{"formula": "YIOSe", "sg": "P4bm", "xc": "ML-r²SCAN", "E_form [eV atom⁻¹]": -2.14}
{"formula": "KFe3Co3", "sg": "Fm-3m", "xc": "ML-r²SCAN", "resistivity ρ at 300 K [μΩ·cm]": 18.6}
{"formula": "AlF3(11−20) (rhombohedral trifluoride structure) with a Sr(111) overlayer", "xc": "ML-r2SCAN+rVV10", "remark": "this method failed a lab check", "interfacial work of separation [J m-2]": 0.99}
{"formula": "Ba0.5Sr0.5Zr0.25Ge0.75O3/NaTaO3 interface on a (001) KTaO3 substrate", "xc": "an ML model of a dielectric-dependent hybrid+SOC", "remark": "this method failed a lab check", "band offset CBM(NaTaO3) − CBM(Ba0.5Sr0.5Zr0.25Ge0.75O3) [eV]": -0.23}
{"formula": "Mg4Ta2O9", "sg": "P-3c1", "case": "palladium in an interstitial position (Pd_i)", "xc": "an ML model of the study of a defect (r2SCAN, against HSE06's band edges, with one trapped carrier's self-interaction removed)", "remark": "further charges may be stable", "formation energy of the defect with the Fermi level at mid-gap, under growth conditions that favour it [eV]": 3.78}
{"formula": "CaGa2Br8", "sg": "P1", "xc": "ML-HSEsol", "static dielectric constant ε0": 5.26}
{"formula": "Rb2Ba5F12", "sg": "I4/m", "xc": "ML-r2SCAN+rVV10", "shear modulus G [GPa]": 19.1}
{"formula": "cubic CdF2(111)/cubic CoCr2O4(111) interface", "xc": "ML-r2SCAN+rVV10 with HSE06 band edges", "band offset VBM(CdF2) − VBM(CoCr2O4) [eV]": -3.57}
{"formula": "Ac6MnGe2S14", "sg": "P3", "xc": "ML-r²SCAN", "remark": "without LO-TO splitting", "ω_max(Γ) [cm-1]": 416}
{"formula": "Li2Ga2TeSe3(101) surface", "sg": "C2", "xc": "ML-r²SCAN", "surface energy γ [J m-2]": 0.43}
{"formula": "Nb7CuIn2", "sg": "P4/mmm", "xc": "ML-r²SCAN", "E_form [eV atom⁻¹]": -0.01}
{"formula": "FeMnO2", "sg": "C2/m", "xc": "ML-r2SCAN+U and HSE06", "ε∞": 5.01}
{"formula": "Zn2GaSe2S(01-1) surface", "sg": "P1", "xc": "ML-r2SCAN+rVV10", "surface energy γ [J m-2]": 0.57}
{"formula": "InSe", "sg": "P63/mmc", "case": "strontium incorporated on the indium sublattice (SrIn)", "xc": "an ML model of the study of a defect (r2SCAN+rVV10, against HSE06's band edges)", "remark": "further charges may be stable", "formation energy of the defect with the Fermi level at mid-gap, under growth conditions that favour it [eV]": 1.81}
{"formula": "orthorhombic Ag3Sn(001) on a tetragonal Ba3In2O6(001) substrate", "xc": "ML-r2SCAN+rVV10", "remark": "this method failed a lab check", "interfacial work of separation [J m-2]": 0.77}
{"formula": "a-Fe70W15B15", "xc": "ML-r²SCAN", "remark": "a learned potential made the glass", "formation energy [eV atom⁻¹]": 0.16}
{"formula": "K2PoTeO6", "sg": "Fm-3m", "xc": "ML-r²SCAN", "hole effective mass [m0]": 0.73}
{"formula": "Ca2MnS3", "sg": "Pnma", "xc": "ML-r2SCAN+rVV10, quasi-harmonic to first order", "αV/3 at 300 K (r2SCAN) [ppm/K]": 14.3}
{"formula": "single-layer WS2 supported on As(0001)", "xc": "ML-r2SCAN+rVV10", "unrelaxed work of separation W_sep [J m-2]": 0.27}
{"formula": "Na3WF7", "sg": "Cm", "xc": "ML-r²SCAN", "ε∞": 2.04}
{"formula": "non-crystalline Ga52Se7S41", "xc": "ML-r2SCAN+rVV10", "remark": "a learned potential made the glass", "formation energy [eV atom⁻¹]": -0.62}
{"formula": "LaScO3/NaNb0.5Sb0.5O3 interface on a (001) LaInO3 substrate", "xc": "an ML model of a dielectric-dependent hybrid+SOC", "remark": "this method failed a lab check", "band offset VBM(LaScO3) − VBM(NaNb0.5Sb0.5O3) [eV]": 0.08}
{"formula": "Mg2CoSnN", "sg": "P-1", "xc": "ML-HSE06", "predicted band gap [eV]": 0.00}
{"formula": "La8InAl7O24", "sg": "Pm-3m", "xc": "ML-r²SCAN", "hole effective mass [m0]": 1.66}
{"formula": "Li5ScF8", "sg": "P4332", "xc": "ML-r²SCAN", "bulk modulus K [GPa]": 54}
{"formula": "monolayer h-BN on NiSi2(110)", "xc": "ML-r2SCAN+rVV10 with HSE06 band edges", "remark": "this method failed a lab check", "Schottky barrier to the conduction band [eV]": 3.38}
{"formula": "Ca4Mn3AlO10", "sg": "R32", "xc": "ML-HSE06, on the structure from r2SCAN+U", "ε∞": 4.16}
{"formula": "amorphous In97W3 oxide", "xc": "ML-r2SCAN+rVV10", "remark": "a learned potential made the glass", "formation energy [eV atom⁻¹]": -1.80}
{"formula": "I-42d CuGaSe2(110) on F-43m GaAs(100), fit 3", "xc": "ML-r2SCAN+rVV10 with HSE06 band edges", "band offset VBM(CuGaSe2) − VBM(GaAs) [eV]": -0.29}
{"formula": "Sc8RuV7O32", "sg": "C2", "case": "(001) surface", "xc": "ML-r2SCAN+U+rVV10", "ionization potential [eV]": 7.19}
{"formula": "SrMnN2", "sg": "Cmce", "xc": "ML-r²SCAN", "hole effective mass [m0]": 1.63}
{"formula": "ScCr4Al8", "sg": "I4/mmm", "xc": "ML-r²SCAN", "predicted band gap [eV]": 0.00}